Formula; Space group; Method; Vibrational free energy at 600 K [meV/atom]
CuBS2; Pna21; ML-r²SCAN; -55